Estimates, from a fitted model

What's the ML-estimated forbidden gap of Nd0.8RbLa0.2Se2? It's 2.78 eV.